La2V7CoB7O32 [C2/m] was studied in ML-r2SCAN+U (remark: without LO-TO splitting), where its highest phonon wavenumber at q = 0 (without LO–TO splitting) equals 1228 cm⁻¹.
GaLiSi2O6 [Cc, monoclinic] was studied in ML-DFT (r2SCAN) (remark: without LO-TO splitting), where its highest phonon wavenumber at q = 0 (without LO–TO splitting) equals 1125 cm⁻¹.
Within ML-DFT (r2SCAN), Mn16ZnSr7F48 [R32, rhombohedral] (remark: without LO-TO splitting) is found to have a highest phonon wavenumber at q = 0 (without LO–TO splitting) of 446 cm⁻¹.
SbGaO4 [I4_1/amd, tetragonal] was studied in ML-r2SCAN+rVV10 (remark: without LO-TO splitting), where its highest phonon wavenumber at q = 0 (without LO–TO splitting) equals 830 cm⁻¹.
Within ML-DFT (r2SCAN), Np3Ti3SnGe3Se12O8 [Cm] (remark: without LO-TO splitting) is found to have a highest phonon wavenumber at q = 0 (without LO–TO splitting) of 686 cm⁻¹.
Within ML-DFT (r2SCAN), Sr2N2F [P6_3/m, hexagonal] (remark: without LO-TO splitting) is found to have a highest phonon wavenumber at q = 0 (without LO–TO splitting) of 1356 cm⁻¹.
Within ML-r2SCAN+rVV10, AcLaNa2Se4 [P2/m, monoclinic] (remark: without LO-TO splitting) is found to have a highest phonon wavenumber at q = 0 (without LO–TO splitting) of 186 cm⁻¹.
Within ML-r2SCAN+U, Ni3Rb4F10 [I4/mmm, tetragonal] (remark: without LO-TO splitting) is found to have a highest phonon wavenumber at q = 0 (without LO–TO splitting) of 446 cm⁻¹.
Bi12AsO20 [I23] was studied in ML-r2SCAN+U (remark: without LO-TO splitting), where its highest phonon wavenumber at q = 0 (without LO–TO splitting) equals 679 cm⁻¹.
Within ML-HSEsol, Re2TiMg3As2N6 [Pm, monoclinic] (remark: without LO-TO splitting) is found to have a highest phonon wavenumber at q = 0 (without LO–TO splitting) of 902 cm⁻¹.
SnIn3MgP5 [Cm, monoclinic] was studied in ML-r2SCAN+rVV10 (remark: without LO-TO splitting), where its highest phonon wavenumber at q = 0 (without LO–TO splitting) equals 379 cm⁻¹.
Within ML-DFT (r2SCAN), AlIn2CuO4 [I-42m, tetragonal] (remark: without LO-TO splitting) is found to have a highest phonon wavenumber at q = 0 (without LO–TO splitting) of 759 cm⁻¹.
Within ML-DFT (r2SCAN), BaPtAs [P63/mmc] (remark: without LO-TO splitting) is found to have a highest phonon wavenumber at q = 0 (without LO–TO splitting) of 200 cm⁻¹.
Nd3S2I5 [C2, monoclinic] was studied in ML-r2SCAN+rVV10 (remark: without LO-TO splitting), where its highest phonon wavenumber at q = 0 (without LO–TO splitting) equals 293 cm⁻¹.
Within ML-DFT (r2SCAN), NpTl4S4 [C2/m, monoclinic] (remark: without LO-TO splitting) is found to have a highest phonon wavenumber at q = 0 (without LO–TO splitting) of 280 cm⁻¹.
Ru7Ir7Zn6 [C2/m, monoclinic] was studied in ML-DFT (r2SCAN) (remark: without LO-TO splitting), where its highest phonon wavenumber at q = 0 (without LO–TO splitting) equals 265 cm⁻¹.
VYSbO6 [Cc, monoclinic] was studied in ML-r2SCAN+U (remark: without LO-TO splitting), where its highest phonon wavenumber at q = 0 (without LO–TO splitting) equals 759 cm⁻¹.
ordered Al0.25Ga1.75O3 [P-1, triclinic] was studied in ML-DFT (r2SCAN) (remark: without LO-TO splitting), where its highest phonon wavenumber at q = 0 (without LO–TO splitting) equals 793 cm⁻¹.
Within ML-DFT (r2SCAN), Sn3Sr4GeN8 [R-3m, rhombohedral] (remark: without LO-TO splitting) is found to have a highest phonon wavenumber at q = 0 (without LO–TO splitting) of 606 cm⁻¹.
Within ML-DFT (r2SCAN), CuSm6Sb2O15 [Pm, monoclinic] (remark: without LO-TO splitting) is found to have a highest phonon wavenumber at q = 0 (without LO–TO splitting) of 727 cm⁻¹.
La7Ni3 [P63mc] was studied in ML-DFT (r2SCAN) (remark: without LO-TO splitting), where its highest phonon wavenumber at q = 0 (without LO–TO splitting) equals 136 cm⁻¹.
Tl3AtPtO2F2 [P2, monoclinic] was studied in ML-r2SCAN+rVV10 (remark: without LO-TO splitting), where its highest phonon wavenumber at q = 0 (without LO–TO splitting) equals 616 cm⁻¹.
W3Ta2OsAl2Mg2Ba10O30 [Immm, orthorhombic] was studied in ML-r2SCAN+U (remark: without LO-TO splitting), where its highest phonon wavenumber at q = 0 (without LO–TO splitting) equals 834 cm⁻¹.
Mg2ScNbN4 [P2/m] was studied in ML-DFT (r2SCAN) (remark: without LO-TO splitting), where its highest phonon wavenumber at q = 0 (without LO–TO splitting) equals 702 cm⁻¹.
Tl6Sr2Te5H4O28 [Pc, monoclinic] was studied in ML-DFT (r2SCAN) (remark: without LO-TO splitting), where its highest phonon wavenumber at q = 0 (without LO–TO splitting) equals 2752 cm⁻¹.
Within ML-r2SCAN+U, FeCaSiO4 [P-1, triclinic] (remark: without LO-TO splitting) is found to have a highest phonon wavenumber at q = 0 (without LO–TO splitting) of 969 cm⁻¹.
Au2PbO5 [Pmn2_1, orthorhombic] was studied in ML-r2SCAN+rVV10 (remark: without LO-TO splitting), where its highest phonon wavenumber at q = 0 (without LO–TO splitting) equals 676 cm⁻¹.
Ca3SrH8O8 [Pnma, orthorhombic] was studied in ML-r2SCANh (remark: without LO-TO splitting), where its highest phonon wavenumber at q = 0 (without LO–TO splitting) equals 3775 cm⁻¹.
ordered In1.5Ga0.5P3 [P-43m, cubic] was studied in ML-DFT (r2SCAN) (remark: without LO-TO splitting), where its highest phonon wavenumber at q = 0 (without LO–TO splitting) equals 400 cm⁻¹.
Within ML-DFT (r2SCAN), SnRh2ZnO6 [Pca2_1, orthorhombic] (remark: without LO-TO splitting) is found to have a highest phonon wavenumber at q = 0 (without LO–TO splitting) of 679 cm⁻¹.
Within ML-r2SCANh, ordered MgTe0.5Se0.5 [R-3m, rhombohedral] (remark: without LO-TO splitting) is found to have a highest phonon wavenumber at q = 0 (without LO–TO splitting) of 265 cm⁻¹.
CuCsSiS3 [C222_1, orthorhombic] was studied in ML-DFT (r2SCAN) (remark: without LO-TO splitting), where its highest phonon wavenumber at q = 0 (without LO–TO splitting) equals 572 cm⁻¹.